Machine-learning estimates, not calculations

monoclinic HfO2 in P21/c, vacancy of O next to interstitial Na by ML-estimated HSE06 hybrid DFT => binding energy of the complex (positive means attraction) for V_O× + Na_i• → (V_O-Na_i)• 0.64 eV
theta-alumina, O-site Ga complexed with O-site I by ML-predicted HSE06 hybrid DFT (remark: shallow levels aren't counted) => transition level ε(0/+1) measured from the VBM 3.47 eV
3C-silicon carbide in #216, Re_i diffusion, singly positive by ML-estimated r2SCAN meta-GGA => migration barrier 2.21 eV
tetragonal zirconia in #137, Ti_i diffusion, doubly positive by ML-r2SCAN meta-GGA => migration barrier 2.02 eV